Estimated by a model fitted to DFT

| crystal | method | remark | W_sep [J/m2] |
|---|---|---|---|
| YH2(110)/fcc Co(111) interface | ML-predicted r²SCAN+rVV10 | - | 2.12 |
| Au(100)/SrCaSi(001) interface | ML-predicted r²SCAN+rVV10 | this method failed a lab check: work of separation | 2.3 |
| HfB12(111)/CsH(100) interface | ML-predicted r²SCAN+rVV10 | this method failed a lab check: work of separation | 0.57 |
| TmTl(111)/YB12(111) interface | ML-predicted r²SCAN+rVV10 | - | 3.32 |
| Nb3Te(100)/Y3TaO7(010) interface | ML-predicted r²SCAN+rVV10 | this method failed a lab check: work of separation | 1.52 |
| anti-CdI2-type Ta2C(0001)–La(001) interface | ML-predicted r²SCAN+rVV10 | this method has passed no lab check, and failed one on pairs that react | 2.95 |
| Cu(111)/Zr2InN(0001) interface | ML-predicted r²SCAN+rVV10 | - | 3.96 |
| Pt(111)/NiTe2(0001) interface | ML-predicted r²SCAN+rVV10 | - | 2.19 |
| P63/m Nb3S4(10-10) on Fd-3m ZnAl2S4(110) | ML-predicted r²SCAN+rVV10 | this method failed a lab check: work of separation | 1.01 |
| P213 CoSi(100) on C2/m Ni3Sn4(001) | ML-predicted r²SCAN+rVV10 | - | 2.42 |
| IrGe4(10-11)/HgIn(11-20) interface | ML-predicted r²SCAN+rVV10 | - | 1.35 |
| CrB-type YSi(010)–Rh(111) interface | ML-predicted r²SCAN+rVV10 | this method has passed no lab check, and failed one on pairs that react | 3.48 |
| Rh(100)/RbNdS2(10-11) interface | ML-predicted r²SCAN+rVV10 | this method failed a lab check: work of separation | 1.34 |
| LaMg2(111)/AlB2-type YSi2(10-11) interface | ML-predicted r²SCAN+rVV10 | - | 1.96 |
| CoGa(110)/TaMoN(001) interface | ML-predicted r²SCAN+rVV10 | - | 1.86 |
| Ta(111)/RuO2(100) interface | ML-predicted r²SCAN+rVV10 | - | 6 |